ML-r²SCAN gives Sr4Zn12Si3P6 (space group P-4m2, No. 115) an interband ε2 (2 eV) of 11.

ML-r²SCAN predicts that HfCoIrLi (space group F-43m, No. 216) has an interband ε2 (2 eV) of 20.

ML-r²SCAN predicts that Nb2GaCu2Pd8 (space group C2/m, No. 12) has an interband ε2 (2 eV) of 29.

ML-r²SCAN gives Ca2La2AlIrPt2 (space group I4mm) an interband ε2 (2 eV) of 14.

ML-r²SCAN gives Pd6Pt2Ge (space group C2/m, No. 12) an interband ε2 (2 eV) of 20.

ML-r²SCAN predicts that YIn3P8Pd28 (space group I4/mmm, No. 139) has an interband ε2 (2 eV) of 19.

ML-r²SCAN gives Co3Mg2 (space group C2/c, No. 15) an interband ε2 (2 eV) of 17.

ML-r²SCAN predicts that MnSi4AgRu4 (space group I4/m, No. 87) has an interband ε2 (2 eV) of 19.